LiB₁₂H₁₂ (C2/c, monoclinic); ML-r2SCAN; valence-band hole effective mass: 10.7 m₀